A fitted model's guesses for real and hypothetical materials (not calculations)

According to ML-r²SCAN, an amorphous SiO2/HfO2 gate stack with 50% Dy–50% Ta oxide dipole layer (remark: a learned potential made the glass; this method failed a lab check; the HfO2 is largely crystalline) has a threshold shift of -0.175 V.

At the ML-r²SCAN level, an amorphous SiO2/HfO2 gate stack with 75% V–25% Mo oxide dipole layer (remark: a learned potential made the glass; this method failed a lab check; the HfO2 is largely crystalline) shows a threshold shift of -0.239 V.

At the ML-r²SCAN level, an amorphous SiO2/HfO2 gate stack with 50% Ge–50% Zr oxide dipole layer (remark: a learned potential made the glass; this method failed a lab check; the HfO2 is largely crystalline) shows a threshold shift of -0.083 V.

According to ML-r²SCAN, an amorphous SiO2/HfO2 gate stack with 75% Mo–25% U oxide dipole layer (remark: a learned potential made the glass; this method failed a lab check; the HfO2 is largely crystalline) has a threshold shift of -0.240 V.

According to ML-r²SCAN, amorphous SiO2/HfO2 with an oxide layer of 75% Sc and 25% Eu (remark: a learned potential made the glass; this method failed a lab check; the HfO2 is largely crystalline) has a threshold shift of -0.186 V.

At the ML-r²SCAN level, an amorphous SiO2/HfO2 gate stack with 75% Ca–25% Ce oxide dipole layer (remark: a learned potential made the glass; this method failed a lab check; the HfO2 is largely crystalline) shows a threshold shift of -0.752 V.

At the ML-r²SCAN level, an amorphous SiO2/HfO2 gate stack with 75% Yb–25% Sc oxide dipole layer (remark: a learned potential made the glass; this method failed a lab check; the HfO2 is largely crystalline) shows a threshold shift of -0.225 V.

At the ML-r²SCAN level, an amorphous SiO2/HfO2 gate stack with 50% Be–50% W oxide dipole layer (remark: a learned potential made the glass; this method failed a lab check; the HfO2 is largely crystalline) shows a threshold shift of 0.010 V.

At the ML-r²SCAN level, an amorphous SiO2/HfO2 gate stack with 50% Sr–50% Zr oxide dipole layer (remark: a learned potential made the glass; this method failed a lab check; the HfO2 is largely crystalline) shows a threshold shift of -0.695 V.

According to ML-r²SCAN, an amorphous SiO2/HfO2 gate stack with 50% Be–50% Sn oxide dipole layer (remark: a learned potential made the glass; this method failed a lab check; the HfO2 is largely crystalline) has a threshold shift of 0.024 V.

According to ML-r²SCAN, amorphous SiO2/HfO2 with an oxide layer of 75% P and 25% W (remark: a learned potential made the glass; this method failed a lab check; the HfO2 is largely crystalline) has a threshold shift of -0.462 V.

At the ML-r²SCAN level, amorphous SiO2/HfO2 with an oxide layer of 50% Po and 50% Th (remark: a learned potential made the glass; this method failed a lab check; the HfO2 is largely crystalline) shows a threshold shift of -0.785 V.

At the ML-r²SCAN level, amorphous SiO2/HfO2 with an oxide layer of 75% Ti and 25% Y (remark: a learned potential made the glass; this method failed a lab check; the HfO2 is largely crystalline) shows a threshold shift of -0.119 V.

At the ML-r²SCAN level, an amorphous SiO2/HfO2 gate stack with 50% Li–50% La oxide dipole layer (remark: a learned potential made the glass; this method failed a lab check; the HfO2 is largely crystalline) shows a threshold shift of -0.775 V.

At the ML-r²SCAN level, amorphous SiO2/HfO2 with an oxide layer of 50% P and 50% Ti (remark: a learned potential made the glass; this method failed a lab check; the HfO2 is largely crystalline) shows a threshold shift of -0.310 V.

According to ML-r²SCAN, an amorphous SiO2/HfO2 gate stack with 50% Ba–50% P oxide dipole layer (remark: a learned potential made the glass; this method failed a lab check; the HfO2 is largely crystalline) has a threshold shift of -0.846 V.

According to ML-r²SCAN, an amorphous SiO2/HfO2 gate stack with 50% Sr–50% V oxide dipole layer (remark: a learned potential made the glass; this method failed a lab check; the HfO2 is largely crystalline) has a threshold shift of -0.622 V.

At the ML-r²SCAN level, an amorphous SiO2/HfO2 gate stack with 75% Cs–25% Mg oxide dipole layer (remark: a learned potential made the glass; this method failed a lab check; the HfO2 is largely crystalline) shows a threshold shift of -1.871 V.

According to ML-r²SCAN, amorphous SiO2/HfO2 with an oxide layer of 75% Co and 25% Ta (remark: a learned potential made the glass; this method failed a lab check; the HfO2 is largely crystalline) has a threshold shift of -0.190 V.

According to ML-r²SCAN, an amorphous SiO2/HfO2 gate stack with 75% Ag–25% Ho oxide dipole layer (remark: a learned potential made the glass; this method failed a lab check; the HfO2 is largely crystalline) has a threshold shift of -0.878 V.

At the ML-r²SCAN level, an amorphous SiO2/HfO2 gate stack with 50% W–50% Eu oxide dipole layer (remark: a learned potential made the glass; this method failed a lab check; the HfO2 is largely crystalline) shows a threshold shift of -0.272 V.

According to ML-r²SCAN, an amorphous SiO2/HfO2 gate stack with 75% Ga–25% Zr oxide dipole layer (remark: a learned potential made the glass; this method failed a lab check; the HfO2 is largely crystalline) has a threshold shift of 0.078 V.

According to ML-r²SCAN, an amorphous SiO2/HfO2 gate stack with 50% Nb–50% P oxide dipole layer (remark: a learned potential made the glass; this method failed a lab check; the HfO2 is largely crystalline) has a threshold shift of -0.383 V.

According to ML-r²SCAN, an amorphous SiO2/HfO2 gate stack with 75% Ca–25% In oxide dipole layer (remark: a learned potential made the glass; this method failed a lab check; the HfO2 is largely crystalline) has a threshold shift of -0.733 V.